Machine-learning estimates, not calculations

ML-estimated HSE06 run on germanium (Ge), complex formed by O in an interstitial position and Be in an interstitial position (O_i–Be_i) finished: binding energy (positive if they attract) (Be_i(+2) + O_i(0) → Be_i–O_i(+2)) = 0.58 eV
ML-estimated HSE06 run on magnesia (MgO), complex formed by Y replacing Mg and Ga replacing Mg (YMg–GaMg) finished: binding energy (positive if they attract) (Ga_Mg(+1) + Y_Mg(+1) → Ga_Mg–Y_Mg(+2)) = -0.37 eV
ML-predicted HSE06 run on corundum (aluminium oxide), complex formed by S replacing O and Fe replacing Al (SO–FeAl) finished: binding energy (positive if they attract) (Fe_Al(-1) + S_O(0) → Fe_Al–S_O(-1)) = 0.54 eV
estimated HSE06 run on gallium(III) antimonide (GaSb), complex formed by Na in an interstitial position and a Ga vacancy (Na_i–V_Ga) finished: binding energy (positive if they attract) (between neutral defects) = 1.27 eV
ML-estimated HSE06 run on zinc-blende SiGe, complex formed by S replacing Si and As replacing Si (SSi–AsSi), long-range-ordered alloy finished: binding energy (positive if they attract) (As_Si(+1) + S_Si(0) + e⁻ → As_Si–S_Si(0)) = 0.31 eV
estimated HSE06 run on HfZrO4 [Pc], Mg on Hf's site next to interstitial Fe, an ordered alloy finished: binding energy (positive if they attract) (Mg_Hf(-2) + Fe_i(+2) → Mg_Hf–Fe_i(0)) = 1.48 eV
ML-estimated HSE06 run on rhombohedral lanthanum aluminum oxide, complex formed by W replacing La and Mg replacing Al (WLa–MgAl) finished: binding energy (positive if they attract) (Fermi level at the conduction band's bottom) = -0.05 eV
ML-estimated HSE06 run on cubic scandium(III) oxide [Ia-3], complex formed by F in an interstitial position and Ag replacing Sc (F_i–Ag_Sc) finished: binding energy (positive if they attract) (between neutral defects) = 1.19 eV